Learned estimates of DFT results for possibly hypothetical materials (not first-principles results).

When orthorhombic Sn2CoRh5 [Pbam] is calculated with ML-r2SCAN meta-GGA, the free-carrier plasma frequency is 3.10 eV.
When the interface between NiAl(110) and Si-terminated X1 oxyorthosilicate-type La2SiO5(010) is calculated with ML-r2SCAN+rVV10 with HSE06 band edges, the electron Schottky barrier is 2.05 eV.
We ran ML-HSE06 hybrid DFT on a native Se interstitial (Se_{i}) in orthorhombic ZnCd2Se3 [Cmc21] (remark: further charges may be stable) and found that its donor level (0/+) above Ev is 0.33 eV.
When monoclinic ThAlGa2Pt [C2/c] is calculated with ML-r2SCAN meta-GGA, the G-modulus is 58 GPa.